Machine-learning estimates for materials that may not exist (not first-principles results).

ML-DFT (r2SCAN) run on tetragonal CaRh4B4 (calcium rhodium boride) (space group P4_2/n) finished: mean linear thermal expansion at 300 K = 7.1 ppm/K
ML-DFT (r2SCAN) run on tetragonal BaCo2O4 (barium cobalt oxide) (space group I4_1/a) finished: mean linear thermal expansion at 300 K = 7.5 ppm/K
ML-r2SCAN, quasi-harmonic to first order run on hexagonal Zr3TiGa3 intermetallic (space group P6mm) finished: mean linear thermal expansion at 300 K by r2SCAN = 8.9 10⁻⁶/K
ML-DFT (r2SCAN) run on orthorhombic La2Dy6MgO13 (lanthanum dysprosium magnesium oxide) (space group Pnma) finished: mean linear thermal expansion at 300 K = 9.0 ppm/K
ML-r2SCAN, quasi-harmonic to first order run on hexagonal YPt2Si (yttrium platinum silicide) (space group P6_3/mmc) finished: mean linear thermal expansion at 300 K by r2SCAN = 9.3 10⁻⁶/K
ML-DFT (r2SCAN) run on monoclinic V5O4 (vanadium oxide) (space group C2/m) finished: mean linear thermal expansion at 300 K = 8.2 ppm/K
ML-DFT (r2SCAN) run on tetragonal SnB (tin boride) (space group I4_1/amd) finished: mean linear thermal expansion at 300 K = 9.1 ppm/K
ML-DFT (r2SCAN) run on hexagonal Y2PaMoN4 (yttrium protactinium molybdenum nitride) (space group P-6m2) finished: mean linear thermal expansion at 300 K = 6.6 ppm/K
ML-r2SCAN+rVV10, quasi-harmonic to first order run on ZrRhGe (space group Pnma) finished: mean linear thermal expansion at 300 K by r2SCAN = 8.4 10⁻⁶/K
ML-r2SCAN, quasi-harmonic to first order run on cubic FeIrP (iron iridium phosphide) (space group F-43m) finished: mean linear thermal expansion at 300 K by r2SCAN = 8.7 10⁻⁶/K
ML-r2SCAN+rVV10, quasi-harmonic to first order run on hexagonal Zr5P3 (zirconium phosphide) (space group P6_3/mcm) finished: mean linear thermal expansion at 300 K by r2SCAN = 8.2 10⁻⁶/K
ML-DFT (r2SCAN) run on rhombohedral Li6Ca3MgP2N8 (space group R3m) finished: mean linear thermal expansion at 300 K = 13.5 ppm/K